Pb(111) bonded to B-ended TiB$_{2}$(0001) (aluminium diboride type) / ML-r²SCAN+rVV10 (remark: this method failed a lab check) / work of separation (WoS) 2.09 J m-2
CuPd(110) bonded to PdSi(011) (MnP type) / ML-r²SCAN+rVV10 (remark: this method failed a lab check) / work of separation (WoS) 3.32 J m-2
Ti(0001) bonded to SrHfO$_{3}$(001) (orthorhombic perovskite type) / ML-r²SCAN+rVV10 (remark: this method failed a lab check) / work of separation (WoS) 2.42 J m-2
Pt(001) bonded to B-ended NbB$_{2}$(0001) (aluminium diboride type) / ML-r²SCAN+rVV10 (remark: this method failed a lab check) / work of separation (WoS) 4.50 J m-2
Ir(111) bonded to HfC(001) (rock salt type) / ML-r²SCAN+rVV10 (remark: this method failed a lab check) / work of separation (WoS) 3.53 J m-2
Rh(001) bonded to Ta-ended TaN(10$\bar{1}$1) (tungsten carbide structure) / ML-r²SCAN+rVV10 (remark: this method failed a lab check) / work of separation (WoS) 5.63 J m-2
Sb(0001) on LiTaO3(11−20) (lithium niobate structure) / ML-r²SCAN+rVV10 (remark: this method failed a lab check) / work of separation (WoS) 0.35 J m-2
CuPd(110) bonded to GeO$_{2}$(0001) (quartz structure) / ML-r²SCAN+rVV10 (remark: this method failed a lab check) / work of separation (WoS) 0.47 J m-2